Neural-network predictions for real and hypothetical materials (not simulated directly):

monolayer PbI2 on HfTe2
functional: ML-r2SCAN+rVV10 with HSE06 band edges
remark: this method failed a lab check
Schottky barrier to the conduction band: 0.6 eV

RbYS2(0001) [R-3m]/HgF2(111) [Fm-3m] junction
functional: ML-r2SCAN+rVV10 with HSE06 band edges
ΔEv (RbYS2 relative to HgF2): 2.5 eV

N6H12Cl2GeI2 in P-1
functional: ML-r2SCAN+rVV10
remark: without LO-TO splitting
ω_max(Γ): 3693 cm-1

germanium aluminum yttrium oxynitride glass (Ge0.53Al0.4Y0.07O0.957N0.538)
functional: an ML model of a learned potential
mass density: 3.8 g cm⁻³

C6H6O4 in P21/m, monoclinic
functional: ML-r2SCAN+rVV10
formation energy from the elements: -0.5 eV/atom

crystalline WNbC2 gate electrode on Al2O3, with 7 interfacial O atoms per nm²
functional: ML-DFT-r2SCAN
remark: a learned potential made the glass; this method failed a lab check
effective metal work function: 4.8 eV

K3VSb2W3O18 in R3, rhombohedral
functional: ML-DFT-r2SCAN
remark: without LO-TO splitting
ω_max(Γ): 981 cm-1

Ca(111) coating on K-terminated KMgF3(001)
functional: ML-r2SCAN+rVV10
remark: this method failed a lab check
interfacial work of separation: 0.3 J/m2

Sn2TeI2 in Pnma, orthorhombic, interstitial hydrogen atom
functional: an ML model of the study of a defect (r2SCAN+rVV10, against HSE06's band edges)
remark: further charges may be stable
E_form (mid-gap Fermi level, growth conditions favoring the defect): 1.4 eV

LaGaIn in Pmma, orthorhombic
functional: ML-DFT-r2SCAN
unscreened plasma frequency: 3.3 eV

amorphous Al67Ti22Ca7Sr4 oxide
functional: ML-r2SCAN+rVV10
remark: a learned potential made the glass
mass density: 3.4 g cm⁻³

NbO on top of SiGe(100)
functional: ML-r2SCAN with HSE06 band edges
remark: this method failed a lab check
Schottky barrier to the conduction band: 0.7 eV

Co2ThSe4 in I41/a, tetragonal
functional: ML-DFT-r2SCAN
formation energy from the elements: -0.9 eV/atom

MgMnNi2C in P4/mmm, tetragonal
functional: ML-DFT-r2SCAN
G: 76 GPa

Sr5SnNb36O96 in Pm, monoclinic, (10-1) facet, from the bulk band edges
functional: ML-DFT-r2SCAN
ionization energy: 6.1 eV

Te0.61Si0.23Ga0.1As0.06 glass
functional: ML-r2SCAN+rVV10
remark: a learned potential made the glass
energy of formation ΔEf: 0.0 eV/atom

CaMgAsCl in R-3m, rhombohedral
functional: ML-r2SCAN+rVV10
me*: 0.5 mₑ

C2/m TaSb2(20-1) on Ibam Ba2ZnSb2(010)
functional: ML-r2SCAN+rVV10 with HSE06 band edges
remark: this method failed a lab check
Schottky barrier to the conduction band: 0.5 eV

Li4Ga3VO8 in P2/m, monoclinic
functional: ML-r2SCAN+U
hole effective mass: 11 mₑ

S in W at 800 K
functional: ML-DFT-r2SCAN
grain boundary segregation free energy: -2.9 eV

SrRuZn3 in C2/m, (20-1) surface
functional: ML-DFT-r2SCAN
workfunction: 2.9 eV

Y3Al4 in I41/a, tetragonal
functional: ML-DFT-r2SCAN
average linear thermal expansivity at room temperature: 11 ppm/°C

MgO(100) [Fm-3m] contacted by TaB2(0001) [P6/mmm]
functional: ML-r2SCAN+rVV10 with HSE06 band edges
remark: this method failed a lab check
Schottky barrier to the conduction band: 2.9 eV

Li2BeAsO5 in C2/c, monoclinic
functional: ML-DFT-HSE06
estimated Eg: 4.5 eV

Zr0.66Si0.16Pb0.1Y0.08Ox glass
functional: ML-r2SCAN+rVV10
remark: a learned potential made the glass
mass density: 5.3 g cm⁻³

Li24YTm7As16 in P21, monoclinic
functional: ML-DFT-r2SCAN
hole effective mass: 0.4 mₑ

TiP4O12 in P1, triclinic
functional: ML-DFT-r2SCAN
estimated Eg: 3.0 eV

YMnRuC2 in I-4m2
functional: ML-DFT-PBEsol
electron-phonon resistivity at 300 K: 38 uOhm cm

CsZr2(NO4)3 in P-1, triclinic
functional: ML-DFT-r2SCAN
incompressibility: 27 GPa

silicon aluminum lanthanum oxynitride glass (Si0.58Al0.25La0.17O1.369N0.28)
functional: an ML model of a learned potential
mass density: 3.4 g cm⁻³

CsLi4Cu2At5 in P-1, triclinic
functional: ML-DFT-r2SCAN
electronic dielectric permittivity εel (r2SCAN meta-GGA): 4.4

Li2CoGeO4 in Pna21, orthorhombic
functional: ML-r2SCAN+U and HSE06
static dielectric constant κ: 6.2